Rough figures, taken from calculations and perturbed at random

According to approximate HSE06, the Hf_Si-Mg_Si complex in α-quartz SiO2 has a binding energy associated with Hf_Si(0) + Mg_Si(-2) → Hf_Si–Mg_Si(-2) of -0.33 eV.
According to approximate HSE06, Ba occupying one Hf site in the first coordination shell of C substituting for O in monoclinic HfO2 (remark: the host may rearrange around Ba_Hf–C_O(+4); Ba_Hf–C_O(+4) may not be converged; the host may rearrange around C_O(+6); C_O(+6) may not be converged) has an association energy for Ba_Hf(-2) + C_O(+6) → Ba_Hf–C_O(+4) of 4.38 eV.